These calculated values have been blurred a little, so none is exact

Q: What does approximate DFT-HSE06 give for a complex of a niobium substitutional on hafnium and a tin substitutional on hafnium (Nb_Hf–Sn_Hf) in baddeleyite-type hafnium dioxide?
A: The binding energy (positive if they attract) (Fermi level at mid-gap) is 0.14 eV.

Q: What does approximate DFT-r2SCAN give for Sb_i diffusion in tetragonal strontium titanium oxide (q=+3) (remark: At the highest saddle the closed shell isn't the lowest electronic state)?
A: The migration barrier (in all three dimensions) is 2.25 eV.